Estimates, from a fitted model

For each compound: ML-estimated volume per atom [Å³]; ML-estimated formation energy [eV/atom]; ML-estimated point of fusion [K]; ML-estimated bulk modulus B [GPa]
AsH6Na6FO3 = 13.1 -1.3 710 24.9
Co2NaF5 = 12.0 -2.5 1200 68
GaZnRbS3 = 25 -1.2 1200 32.2
Mn3Sc2(GeO4)3 = 11.5 -2.5 1800 155
PbAg3Sb3Se7 = 25 -0.26 870 49.0
TaEu3O7 (No. 63) = 13.8 -3.4 2300 142
GaGd3Br3 = 29 -1.5 1300 44.4
Sr9H3PbCl3O11 = 17.2 -2.6 1500 52
HoCsH2Se2O9 = 15.3 -1.7 920 31.9
La2CF2 = 18.2 -2.6 1800 80
AgC3MnN3O = 17.1 -0.08 620 21.8
Sr2SbRh2AuS3 = 21 -1.1 1400 78
LiTl2MoF6 = 15.0 -2.4 940 48.1
BaSb4H6S2O16 = 12.9 -1.5 760 31.1
KBi2Na3Te5 = 34 -0.68 900 22.0
MnCa2LiO6 = 11.0 -2.3 1300 93
ScBF4 = 13.5 -3.5 930 43.0
Ce4Mo2S11 = 22 -1.7 1800 72
VCaSrSb2O9 = 13.2 -2.4 1600 100
CoH4N2 = 8.8 -0.22 650 30.3
BrLi2NdO2 = 14.9 -2.8 1400 63
Yb6Pr12I17 (No. 15) = 36 -1.5 1300 27.0
EuCs3Ge3H2O10 = 17.4 -2.1 1200 43.1
TaCu3Se2O2 (No. 35) = 18.1 -1.1 1300 47.6